InScO₃ (P6₃/mmc) by ML-r2SCAN => ε(0) 16.1
NaC₂NbO₆ (C2/c) by ML-r²SCAN+U and HSE06 => ε(0) 8.6